ML-r2SCAN+rVV10 predicts that the NbOF3 homobilayer (remark: this method failed a lab check) has a work of separation of 0.341 J/m².